{"formula": "GeSc3Hf4Se8", "sg": "C222, #21", "xc": "ML-r2SCAN meta-GGA", "ΔEf [eV per atom]": -1.50}
{"formula": "SbV2Zn6", "sg": "P6/mmm, #191", "xc": "ML-r2SCAN meta-GGA", "ΔEf [eV per atom]": -0.05}